Crystal, Method, Remark, Interface separation energy [J/m²]
TiAl (110) (P4/mmm) with a MoS2 (0001) (P63/mmc) overlayer, ML-r²SCAN+rVV10, this method failed a lab check, 1.21
LuNiSb (100) (F-43m) with a Pt (100) (Fm-3m) overlayer, ML-r²SCAN+rVV10, this method failed a lab check, 3.81